Estimates, from a fitted model

For each compound: ML-estimated C33 [GPa]; ML-estimated characteristic Debye temperature [K]; ML-estimated thermal conductivity [W m⁻¹ K⁻¹]
Rb3NaCr2O8 (P-3m1): 58, 272, 1.5
Sr0.3Sm0.7: 37, 147, 5.1
ZrCo2Si2: 340, 539, 43
Mg0.056Hf0.056In0.0355Al0.8525N: 330, 772, 9
NiIr: 410, 389, 79
NaO4: 42, 295, 1.9
Mn0.02Zn0.98H2O2 (P-3m1): 50, 347, 6.9
CuIF: 49, 178, 1.8